Task: estimate the ML-HSE06+SOC result for the interface of In₀.₅Al₀.₁₂₅Ga₀.₃₇₅As with InAlAs (In content 6.25%) grown on GaAs(001) (remark: this method failed a lab check).
Answer: conduction band offset of the second layer with respect to the first layer 0.41 eV

Q: What does ML-HSE06+SOC give for the interface of InGaAs (In content 25%) with AlAsSb (Sb content 18.75%) grown on GaAs(001) (remark: this method failed a lab check)?
A: The conduction band offset of the second layer with respect to the first layer is 0.28 eV.

Task: estimate the ML-HSE06+SOC result for the interface of In₀.₁₈₇₅Al₀.₆₂₅Ga₀.₁₈₇₅Sb with In₀.₁₈₇₅Al₀.₁₂₅Ga₀.₆₈₇₅Sb grown on GaSb(001) (remark: this method failed a lab check).
Answer: conduction band offset of the second layer with respect to the first layer -0.41 eV

Q: What does ML-HSE06+SOC give for the interface of In₀.₁₈₇₅Ga₀.₈₁₂₅As₀.₅P₀.₅ with ZnSTe (Te content 56.25%) grown on InP(001) (remark: this method failed a lab check)?
A: The conduction band offset of the second layer with respect to the first layer is 0.59 eV.

Task: estimate the ML-HSE06+SOC result for Hg0.5Zn0.5S/GaAs0.6875P0.3125 on GaAs(001) (remark: this method failed a lab check).
Answer: conduction band offset of the second layer with respect to the first layer 0.90 eV

Task: estimate the ML-HSE06+SOC result for Al0.875Ga0.125As0.875P0.125/Ge on InP(001) (remark: this method failed a lab check).
Answer: conduction band offset of the second layer with respect to the first layer -0.33 eV

Task: estimate the ML-HSE06+SOC result for the interface of AlAsSb (Sb content 68.75%) with SiGe (Ge content 15.625%) grown on GaSb(110) (remark: this method failed a lab check).
Answer: conduction band offset of the second layer with respect to the first layer -1.24 eV

Q: What does ML-HSE06+SOC give for the interface of SiGe (Ge content 3.125%) with HgMgS (Hg content 25%) grown on Ge(110) (remark: this method failed a lab check)?
A: The conduction band offset of the second layer with respect to the first layer is 0.02 eV.

Task: estimate the ML-HSE06+SOC result for the interface of InGaAs (In content 56.25%) with MgS₀.₆₂₅Se₀.₀₆₂₅Te₀.₃₁₂₅ grown on In₀.₂₅Ga₀.₇₅As(001) (remark: this method failed a lab check).
Answer: conduction band offset of the second layer with respect to the first layer 1.09 eV

Q: What does ML-HSE06+SOC give for the interface of Al₀.₁₂₅Ga₀.₈₇₅As₀.₆₈₇₅P₀.₃₁₂₅ with InGaP (In content 37.5%) grown on Ge(110) (remark: this method failed a lab check)?
A: The conduction band offset of the second layer with respect to the first layer is 0.00 eV.

Task: estimate the ML-HSE06+SOC result for the interface of In₀.₁₂₅Al₀.₃₇₅Ga₀.₅As with AlGaAs (Al content 43.75%) grown on InP(001) (remark: this method failed a lab check).
Answer: conduction band offset of the second layer with respect to the first layer 0.13 eV

Task: estimate the ML-HSE06+SOC result for the interface of ZnCdSe (Zn content 62.5%) with CdMgS (Cd content 62.5%) grown on Ge(110) (remark: this method failed a lab check).
Answer: conduction band offset of the second layer with respect to the first layer 0.04 eV